Estimates, from a fitted model

Columns: ML-estimated band gap [eV]; ML-estimated thermal conductivity [W/(cm K)]; ML-estimated formation enthalpy [eV atom⁻¹]; ML-estimated melting point [K]
Mn₀.₂Al₀.₈N: 3.7 0.16 -1.4 2100
InGa0.8Al0.2MgO4: 4.2 0.10 -2.5 2100
KClO₂.₇F₀.₃: 7.2 0.010 -0.9 520
Li₂Ga₂SiS₆: 4.1 0.026 -1.1 1200
Cs₂FeSnTe₄: 0.9 0.0064 -0.68 930
Rb₂NbAgBi₂S₇: 1.3 0.0045 -0.8 1000
Cs₂Sn₀.₇In₀.₃I₅.₈₉: 1.3 0.0032 -1.1 710
ZnLaBrO₂: 4.2 0.023 -2.7 1500
CsGdCdS₃: 3.5 0.010 -1.7 1500
InHg₇Se₆Br₅: 2.0 0.0040 -0.47 770
Rb2CdBi2TeSe4: 1.1 0.0037 -0.72 990
In₁.₉₇B₀.₀₃O₃: 3.3 0.077 -1.9 2000
Sn(AgSe)₃: 1.3 0.0023 -0.24 810
I-42m Zn0.94Mg0.06Li2SnSe4: 2.0 0.030 -0.9 1100
BaAg2Ge0.3Sn0.7Se4: 1.4 0.0041 -0.8 1100
MgAl₄Sb₄Se: 1.7 0.071 -0.44 1300
Pnma ZrGeTe3: 0.45 0.012 -0.68 1200
AgCuHfSe₃: 1.0 0.0058 -0.8 1200
SrK₂SnSe₄: 2.5 0.010 -1.3 1200
Pnma SrSO3: 6.0 0.018 -2.4 1300
PrZn₃As₃: 0.32 0.022 -0.65 1400
Sr₃Hf₂Se₇: 1.2 0.009 -1.9 1700
Li0.36Cu1.64ZnSnS4: 1.5 0.026 -0.67 1200
RbLi₂Eu₂AuCl₁₀: 2.4 0.009 -2.1 750
Zn₀.₇₄Hg₀.₂₆Se: 1.5 0.018 -0.68 1400
SrBiO₂F: 3.4 0.016 -2.5 1400
LiInO1.6S0.4: 3.4 0.044 -1.8 1600
C₂H₂N₂.₉₂O₀.₀₈: 3.0 0.041 0.19 410
Ga(ClO₃)₃: 6.7 0.022 -0.38 440
GaAs0.97Bi0.03: 1.2 0.18 -0.39 1400
K₂Te₄HgSn: 1.1 0.0053 -0.63 920
RbPW₂O₉: 3.5 0.021 -2.3 1200